Estimates, from a fitted model

For each compound: ML-estimated melting temperature [kelvin]; ML-estimated thermal conductivity [W m⁻¹ K⁻¹]
TlPd | 1100, 41.7
HNi8 | 1500, 79
Os0.11Ru0.89AsS | 1600, 11.0
Ag2TeTi3S6 | 1300, 0.71
HfNb2Pd2Se2F26 | 540, 1.08
ScBr3 (scandium(III) bromide) [P63/m] | 980, 1.64
Rb2LaF5 | 1200, 1.32
ZrGeCo | 1900, 7.1
Ti3Fe | 1500, 12.1
LiAl4Rh | 1400, 29.8
YKSi2O6 | 1700, 2.98
Rb2OsCl6 | 750, 0.81
Nb3Br2 | 1500, 5.7
Ce2PNa2 | 1100, 2.65
SrFeSiO4 | 1700, 2.23
BiSbSe2S | 920, 0.67
ISe [Aea2] | 370, 0.94
RbBr3 (rubidium tribromide) | 480, 0.451
Cs2LaI5 | 930, 0.470
Rb6I4O | 840, 0.62
SnHg | 430, 40.4
LaCd3 | 1100, 24.7
K3CrH9N2O12 | 580, 1.06
LaSeCl | 1600, 1.45
Gd6Ru2Pd | 1200, 4.26
ReHO4 | 510, 2.61
Yb2Pb0.9Bi0.1 [Pnma] | 1400, 0.77
ZnFe3Te4 | 1200, 3.24
BaSbF7 [P21/m] | 880, 1.73
Rb8PtO6 | 1000, 1.03
Nb2Se5 | 1300, 2.15
InCuAs2Se6 | 780, 1.21